Estimated by a model fitted to DFT

We ran ML-HSE06 on Sn on Hf's site next to interstitial H in monoclinic HfO2 and found that its complex binding energy with E_F at the conduction band's bottom is -0.14 eV.